ML estimates for possibly hypothetical materials (not calculations).

MgInCoMo2F12 (space group P-1) / ML-r²SCAN+U / electron effective mass m*: 18.6 m_0